{"formula": "Cu2CdGeS4", "sg": "Pmn21, orthorhombic", "xc": "ML-DFT-r2SCAN", "longitudinal wave velocity [km/s]": 4.99}
{"formula": "Sr2SeCaIn4", "sg": "Amm2, orthorhombic", "xc": "ML-DFT-r2SCAN", "longitudinal wave velocity [km/s]": 3.59}